Rough figures, taken from calculations and perturbed at random

AlN, Ti dopant on an Al site paired with a Sc dopant on an Al site by approximate hybrid DFT (HSE06) → charge-state transition level (+/0) referenced to the VBM 3.65 eV
Cu2O (Pn-3m), N on O's site next to a vacancy of O by approximate hybrid DFT (HSE06) → binding energy of the complex (positive means attraction) for Fermi energy at the valence band edge 0.36 eV
β-Si3N4, Ti dopant on a Si site paired with a P dopant on a Si site by approximate hybrid DFT (HSE06) → charge-state transition level (+/0) referenced to the VBM 2.86 eV
ZnTe, migration of the Pt interstitial, net charge 0 by approximate DFT (r2SCAN) → migration barrier for 3D percolation 0.36 eV
In2O3 (Ia-3), Au migration by the interstitial mechanism, bixbyite, charge +3 by approximate DFT (r2SCAN) → migration barrier for 3D percolation 1.96 eV
GaN, migration of the Cu interstitial, singly positive by approximate DFT (r2SCAN) → E_m in the (0 0 1) plane 0.92 eV
ZrSiO4 (I41/amd), Pd migration by the interstitial mechanism, zircon-type, charge +2 by approximate DFT (r2SCAN) → ΔE_m ([0 0 1] direction) 0.85 eV
bixbyite Sc2O3, migration of the P interstitial, singly negative by approximate hybrid DFT (HSE06) → migration barrier for 3D percolation 1.21 eV
β-Ga2O3, Hf dopant on a Ga site paired with a C dopant on an O site by approximate hybrid DFT (HSE06) → binding energy of the complex (positive means attraction) for C_O^{2-} + Hf_Ga^{+} → (C_O-Hf_Ga)^{-} 0.77 eV
monoclinic ZrO2 (P2_1/c, No. 14), N dopant on an O site paired with a La dopant on a Zr site by approximate hybrid DFT (HSE06) → binding energy of the complex (positive means attraction) for La_Zr^{-} + N_O^{+} → (La_Zr-N_O)^{0} 0.2 eV
hexagonal La2O3 (P-3m1), Zr on La's site next to interstitial H by approximate hybrid DFT (HSE06) → charge-state transition level (2+/0) referenced to the VBM 3.77 eV
monoclinic HfZrO4 (Pc, No. 7), H interstitial defect paired with a C dopant on an O site, an ordered alloy by approximate hybrid DFT (HSE06) (remark: the host may rearrange around C_O–H_i(+7); C_O–H_i(+7) may not be converged; the host may rearrange around C_O(+6); C_O(+6) may not be converged) → binding energy of the complex (positive means attraction) for C_O^{6+} + H_i^{+} → (C_O-H_i)^{7+} -0.26 eV
monoclinic HfO2 (P2_1/c, No. 14), Cu interstitial defect paired with a N dopant on an O site by approximate hybrid DFT (HSE06) → charge-state transition level (4+/2+) referenced to the VBM 1.1 eV
molybdenite (MoS2) (P6_3/mmc, No. 194), Ti dopant on a Mo site paired with a Se dopant on a S site by approximate hybrid DFT (HSE06) → binding energy of the complex (positive means attraction) for Se_S^{0} + Ti_Mo^{-} → (Se_S-Ti_Mo)^{-} -0.5 eV
C (Fd-3m), interstitial C by approximate hybrid DFT (HSE06) → charge-state transition level (+/0) referenced to the VBM 0.96 eV
α-Al2O3 (R-3c, No. 167), N dopant on an O site paired with a Ge dopant on an Al site by approximate hybrid DFT (HSE06) → binding energy of the complex (positive means attraction) for neutral pair from neutral constituents 4.15 eV
4H-SiC (P63mc), Mg on Si's site next to Mg on Si's site by approximate hybrid DFT (HSE06) (remark: Mg_Si–Mg_Si can rearrange into a lower defect) → binding energy of the complex (positive means attraction) for neutral pair from neutral constituents 0.5 eV
tetragonal HfSiO4 (I4_1/amd, No. 141), Ti dopant on a Hf site paired with a F dopant on an O site by approximate hybrid DFT (HSE06) → charge-state transition level (0/-) referenced to the VBM 6.22 eV
Si2N2O (Cmc21), F on O's site next to a vacancy of Si by approximate hybrid DFT (HSE06) (remark: the host may rearrange around F_O–v_Si(0); the host may rearrange around F_O(0); v_Si can rearrange into a lower defect) → binding energy of the complex (positive means attraction) for neutral pair from neutral constituents 5.34 eV
α-quartz SiO2, migration of the Hf interstitial, net charge +4 by approximate DFT (r2SCAN) (remark: r2SCAN's barrier changed by +0.37 eV from the smaller supercell to the larger, so it may not be converged in the cell's size) → ΔE_m ([0 0 1] direction) 0.98 eV
cubic CaF2 (Fm-3m, No. 225), Y dopant on a Ca site paired with a La dopant on a Ca site by approximate hybrid DFT (HSE06) (remark: the host may rearrange around La_Ca–Y_Ca(0); the host may rearrange around La_Ca(-1)) → binding energy of the complex (positive means attraction) for La_Ca^{-} + Y_Ca^{+} → (La_Ca-Y_Ca)^{0} 1 eV
wurtzite BeO, migration of the H interstitial, singly negative by approximate hybrid DFT (HSE06) → E_m in the (0 0 1) plane 1.31 eV
MgO, missing O atom paired with a F dopant on an O site by approximate hybrid DFT (HSE06) → charge-state transition level (3+/2+) referenced to the VBM 1.94 eV
rutile GeO2, vacancy-mediated W diffusion on the Ge sublattice, doubly negative by approximate DFT (r2SCAN) → ΔE_m ([0 0 1] direction) 3.8 eV